Estimates, from a fitted model

Table. ML-estimated bulk modulus B [GPa].
LiCl4Au 16.6
LiB13Sb2 [Imma] 136
LiCuF3 56
K2MgGe2O6 66
LaHSO5 75
Y2Ge4N6C 113
OB 43.1
Fe3P0.29S0.71 142
Ta2Ni4O9 189
Rb3P 14.4
LiCaO2 85
In5As4N 68
LiBi2 37.8
CsBr3 7.3
LaCo4Sb9Si3 101
BaGdY2O7 127